Source of all values: a machine-learned model estimating the named method's output, not calculations or measurements. Some random noise has been added.

For Hf at an interstitial site at the Si(110) face beneath a layer of ErSb (rock salt) (remark: an idealized interface), we find the ML-predicted r2SCAN segregation energy (dopant energy at the best interface site minus that inside the semiconductor) to be -2.81 eV.
For Cd(0001) on B-ended ZrB2(0001) (aluminium diboride structure) with a sheet density of 3.8e14 N atoms per cm² trapped beneath the film (remark: not checked against measurements), the separation energy per unit area (after relaxation, impurity kept on the side that minimizes the energy) at the ML-predicted r2SCAN level of theory is 0.59 J/m².
When Ta on the Ge sublattice and B at an interstitial site in adjacent positions in the GeO2 (P42/mnm) lattice is treated with ML-predicted HSE06, the pair binding energy (neutral charge states, negative if unbound) is 0.1 eV.
The ML-predicted r2SCAN+rVV10 work of separation for the Pd(111)/HfO2(101) (tetragonal zirconia structure) boundary decorated with Mn at a coverage of 0.29 ML (remark: this method failed a lab check: a work of adhesion's change between two substrates) is 1.6 J/m².
Going by ML-predicted r2SCAN, the bulk-to-interface transfer energy (dopant energy at the best interface site minus that in the semiconductor) for an extra Mn atom between lattice sites at the Si(111) face beneath a layer of BaGe (relaxed from COD 2311050) (remark: an idealized interface) should be -0.9 eV.
The value we adopt for the ML-predicted HSE06 pair binding energy of HfO2 (P21/c) with a single Hf vacancy sitting right next to Au occupying one Hf site (remark: all defects neutral) is about 1.5 eV.
The table lists the ML-predicted r2SCAN segregation energy (dopant energy at the best interface site minus that inside the semiconductor) for the As-on-Si substitution at the junction of Nb3Ge (A15) and SiGe(110) (remark: an idealized interface) as -0.9 eV.
For Cr(110) on LaOBr(001) (matlockite structure) with 1.1e15 atoms/cm² of S where the two meet (remark: not checked against measurements), the impurity-modified work of separation expected from ML-predicted r2SCAN is 0.1 J/m2.
What does ML-predicted r2SCAN give for the interfacial work of separation of the Al(111)/B-ended TaB2(0001) (aluminium diboride structure) boundary decorated with an amount of C equivalent to 0.11 ML (remark: not checked against measurements)? 1.83 J/m².
For reference, the ML-predicted HSE06 neutral-pair binding energy for Al substituting for Sn in the first coordination shell of Ge at a site normally held by Sn in SnO2 is 0.5 eV.
Within ML-predicted r2SCAN, the bulk-to-interface transfer energy (dopant energy at the best interface site minus that in the semiconductor) for a substitutional N atom at the Cd/SiGe(110) interface (remark: an idealized interface) comes to about -1.74 eV.
